{"formula": "LaTe contact to GaN(10-10)", "xc": "ML-r2SCAN with HSE06 band edges", "remark": "this method failed a lab check", "hole barrier [eV]": 2.36}
{"formula": "FeAs contact to ZnO(0001)", "xc": "ML-r2SCAN with HSE06 band edges", "remark": "this method failed a lab check", "hole barrier [eV]": 2.57}
{"formula": "ScAs contact to β-Ga₂O₃(001)", "xc": "ML-r2SCAN with HSE06 band edges", "remark": "this method failed a lab check", "hole barrier [eV]": 4.13}
{"formula": "VAu2 on AlN(000-1)", "xc": "ML-r2SCAN with HSE06 band edges", "remark": "this method failed a lab check", "hole barrier [eV]": 2.73}
{"formula": "Ni3Ge on ZnSe(110)", "xc": "ML-r2SCAN with HSE06 band edges", "remark": "this method failed a lab check", "hole barrier [eV]": 1.37}
{"formula": "La₂Ni₃ contact to AlGaN₂(10-10)", "xc": "ML-r2SCAN with HSE06 band edges", "remark": "this method failed a lab check", "hole barrier [eV]": 2.28}
{"formula": "Ca₅Sb₃ contact to BeTe(001)", "xc": "ML-r2SCAN with HSE06 band edges", "remark": "this method failed a lab check", "hole barrier [eV]": 1.21}
{"formula": "YPt3 on F-terminated diamond(001)", "xc": "ML-r2SCAN with HSE06 band edges", "remark": "this method failed a lab check", "hole barrier [eV]": 4.32}
{"formula": "Y contact to 3C-SiC(100)", "xc": "ML-r2SCAN with HSE06 band edges", "remark": "this method failed a lab check", "hole barrier [eV]": 1.83}
{"formula": "Ta3B4 on ZnO(000-1)", "xc": "ML-r2SCAN with HSE06 band edges", "remark": "this method failed a lab check", "hole barrier [eV]": 2.44}
{"formula": "ScGa₂ contact to InP(100)", "xc": "ML-r2SCAN with HSE06 band edges", "remark": "this method failed a lab check", "hole barrier [eV]": 1.20}
{"formula": "CoSn₂ contact to SiGe(110)", "xc": "ML-r2SCAN with HSE06 band edges", "remark": "this method failed a lab check", "hole barrier [eV]": 0.25}
{"formula": "VRh contact to AlGaAs₂(001)", "xc": "ML-r2SCAN with HSE06 band edges", "remark": "this method failed a lab check", "hole barrier [eV]": 0.79}
{"formula": "Er5Ga3 on AlGaN2(10-10)", "xc": "ML-r2SCAN with HSE06 band edges", "remark": "this method failed a lab check; 4f levels left out", "hole barrier [eV]": 2.61}
{"formula": "VNi₂ contact to AlN(0001)", "xc": "ML-r2SCAN with HSE06 band edges", "remark": "this method failed a lab check", "hole barrier [eV]": 2.82}
{"formula": "WRh₃ contact to CdS(0001)", "xc": "ML-r2SCAN with HSE06 band edges", "remark": "this method failed a lab check", "hole barrier [eV]": 1.98}
{"formula": "Ta₃B₄ contact to Si(110), with B segregated at the interface", "xc": "ML-r2SCAN with HSE06 band edges", "remark": "this method failed a lab check", "hole barrier [eV]": 0.51}
{"formula": "VIr contact to CdS(0001)", "xc": "ML-r2SCAN with HSE06 band edges", "remark": "this method failed a lab check", "hole barrier [eV]": 2.25}
{"formula": "TiSe contact to AlGaN₂(000-1)", "xc": "ML-r2SCAN with HSE06 band edges", "remark": "this method failed a lab check", "hole barrier [eV]": 2.70}
{"formula": "TiNi contact to Si(110)", "xc": "ML-r2SCAN with HSE06 band edges", "remark": "this method failed a lab check", "hole barrier [eV]": 0.73}
{"formula": "Ti₂AlN contact to GaN(0001)", "xc": "ML-r2SCAN with HSE06 band edges", "remark": "this method failed a lab check", "hole barrier [eV]": 2.45}
{"formula": "Ag₃Sn contact to InAlP₂(001)", "xc": "ML-r2SCAN with HSE06 band edges", "remark": "this method failed a lab check", "hole barrier [eV]": 0.89}
{"formula": "ZrW₂ contact to InGaP₂(001)", "xc": "ML-r2SCAN with HSE06 band edges", "remark": "this method failed a lab check", "hole barrier [eV]": 1.08}
{"formula": "Ta₂Ni contact to GaN(10-10)", "xc": "ML-r2SCAN with HSE06 band edges", "remark": "this method failed a lab check", "hole barrier [eV]": 2.44}
{"formula": "CoAl contact to Si(100), with Sn segregated at the interface", "xc": "ML-r2SCAN with HSE06 band edges", "remark": "this method failed a lab check", "hole barrier [eV]": 0.65}
{"formula": "CuSe₂ contact to c-BN(110)", "xc": "ML-r2SCAN with HSE06 band edges", "remark": "this method failed a lab check", "hole barrier [eV]": 3.07}
{"formula": "PtCoO₂ contact to BeTe(001)", "xc": "ML-r2SCAN with HSE06 band edges", "remark": "this method failed a lab check", "hole barrier [eV]": 0.18}
{"formula": "ErZn₁₂ contact to ZnO(0001)", "xc": "ML-r2SCAN with HSE06 band edges", "remark": "this method failed a lab check; 4f levels left out", "hole barrier [eV]": 3.06}
{"formula": "RhPb₂ contact to AlGaAs₂(001)", "xc": "ML-r2SCAN with HSE06 band edges", "remark": "this method failed a lab check", "hole barrier [eV]": 0.68}
{"formula": "NbO contact to Si(100), with Sb segregated at the interface", "xc": "ML-r2SCAN with HSE06 band edges", "remark": "this method failed a lab check", "hole barrier [eV]": 0.69}
{"formula": "MoN contact to Ga₂AsSb(001)", "xc": "ML-r2SCAN with HSE06 band edges", "remark": "this method failed a lab check", "hole barrier [eV]": 0.25}
{"formula": "LaCu2 on Si(110)", "xc": "ML-r2SCAN with HSE06 band edges", "remark": "this method failed a lab check", "hole barrier [eV]": 0.64}